Estimates for ideal, clean interfaces

crystal	functional	remark	interface separation energy [J m-2]
I-42d ZnGeP2(110)/R-3c RhF3(0001)	ML-estimated r2SCAN+rVV10	-	2.3
Cmc2_1 BaMgF4(010)/I4_1/a BaWO4(001)	ML-estimated r2SCAN+rVV10	-	0.6
R-3m LaCuO2(01-12)/P2_1/c Ca3WO6(10-1)	ML-estimated r2SCAN+rVV10	-	1.4
Cmcm TiSi2(010)/P4_2/mmc PtS(101)	ML-estimated r2SCAN+rVV10	this method failed a lab check: work of separation	2.7
Cmcm ZrGe2(010)/R-3m Bi2Te3(0001)	ML-estimated r2SCAN+rVV10	this method failed a lab check: work of separation	1.1
Pm-3m YbPd(110)/P2/c InTaO4(010)	ML-estimated r2SCAN+rVV10	this method failed a lab check: work of separation	2.1
Pm-3m FeNi3(100) on P4/mmm MnPt(001)	ML-estimated r2SCAN+rVV10	-	4.7
Fm-3m Pd(100) on P-6m2 WN(0001)	ML-estimated r2SCAN+rVV10	-	5.3